Output of a DFT surrogate for known or invented materials (not calculations).

crystal	symmetry	functional	estimated band gap [eV]
SiBSe4	I41/a	ML-HSE06	0.46